| Formula | Symmetry | System | Theory | Remark | Result |
|---|---|---|---|---|---|
| Au in Cu at 650 K | - | - | ML-r2SCAN meta-GGA | - | GB segregation free energy -0.33 eV |
| K3PaSe8 | I-42m | - | ML-r2SCAN+rVV10 | - | CBM effective mass 10.3 m_e |
| ErPt3 on CdZnTe2(001) | - | - | ML-r2SCAN meta-GGA | - | interfacial energy 0.53 J/m² |
| Mg3MnO6 | R-3 | neutral Mn vacancy defect, Mn-rich | ML-r2SCAN meta-GGA | - | ΔEf 9.41 eV |
| Sr23CaHf4O32 | Cmmm | - | ML-r2SCAN meta-GGA | - | G 57 GPa |
| orthorhombic TiSi(001)/tetragonal MgH2(100) Schottky contact | - | - | ML-r2SCAN+rVV10 with HSE06 band edges | this method failed a lab check | barrier height ΦBn 1.61 eV |
| ML SnO supported on IrO2(110) | - | - | ML-r2SCAN+rVV10 with HSE06 band edges | this method failed a lab check | barrier height ΦBn 2.24 eV |
| Ga0.375Al0.625As/In0.25Al0.75As0.375Sb0.625 heterojunction grown on InP(110) | - | - | ML-HSE06 with spin–orbit coupling | this method failed a lab check | conduction band step from Al0.625Ga0.375As to In0.25Al0.75As0.375Sb0.625 0.19 eV |
| Mn | I-43m | Si as a dilute alloying solute | ML-r2SCAN meta-GGA | - | enthalpy of solution from the pure element -0.95 eV |
| AlAs/Zn0.6875Mg0.3125S0.125Se0.875 heterojunction grown on In0.625Ga0.375P(001) | - | - | ML-HSE06 with spin–orbit coupling | this method failed a lab check | valence band step from Zn0.6875Mg0.3125S0.125Se0.875 to AlAs 0.81 eV |
| Mg2CuAu4In | R-3m | - | ML-r2SCAN meta-GGA | - | estimated bandgap 0.00 eV |
| Ti8ZrN6 | R-3 | (21-30) surface plane | ML-r2SCAN meta-GGA | - | vacuum work function 3.13 eV |
| AgAmCl4 | Pnna | - | ML-r2SCAN+U+rVV10 and HSE06 | - | ion-clamped dielectric constant 3.64 |
| Ba2Mg6ZnGa | R-3m | - | ML-r2SCAN meta-GGA | - | formation energy -0.14 eV/atom |
| Ga(010) on OsO2(101) (rutile structure) | - | - | ML-r2SCAN+rVV10 | this method failed a lab check | reversible work per unit area to separate the interface into two free surfaces 2.10 J/m² |
| ScGa/3C-SiC(110) contact | - | - | ML-r2SCAN with HSE06 band edges | this method failed a lab check | barrier height ΦBn 0.55 eV |
| ML GaTe supported on Ti3C2Cl2 | - | - | ML-r2SCAN+rVV10 with HSE06 band edges | this method failed a lab check | barrier height ΦBn 1.04 eV |
| ordered Mg0.75Zn0.25O | Pm-3m | Al dopant on a Mg site | ML-HSE06 hybrid DFT | further charges may be stable | transition level ε(1+/0) measured from the VBM 4.20 eV |
| AgPuBr5 | C2/c | - | ML-r2SCAN and r2SCAN+rVV10 | - | static εr 8.7 |
| MgCN2 | R-3m | interstitial N | ML-r2SCAN with HSE06 band edges | further charges may be stable | transition level ε(1+/0) measured from the VBM 0.41 eV |
| ML GeSe supported on Cu(110) | - | - | ML-r2SCAN+rVV10 | - | unrelaxed separation energy per unit area 1.83 J/m² |
| a-Sc0.6Mg0.4O1.54Ga0.17 in contact with 4H-SiC | - | - | ML-r2SCAN with hybrid band edges | a learned potential made the glass; this method failed a lab check | conduction-edge offset (Sc0.6Mg0.4O1.54Ga0.17 relative to 4H-SiC) 0.41 eV |
| CsTlO | P-31m | - | ML-r2SCAN meta-GGA | - | CBM effective mass 0.42 m_e |
| YZnO2F | R3m | - | ML-HSE06 hybrid DFT | - | ion-clamped dielectric constant 3.15 |